Surrogate-model predictions

According to estimated r2SCAN+rVV10, I4$_1$md TaP(103) grown on Im$\bar{3}$m Li(110) has a W$_{sep}$ of 2.25 J/m².
At the estimated r2SCAN+rVV10 level, Fm-3m Ag(111) on R-3m GaGeTe(0001) (remark: this method failed a lab check: work of separation) shows a W$_{sep}$ of 0.61 J/m².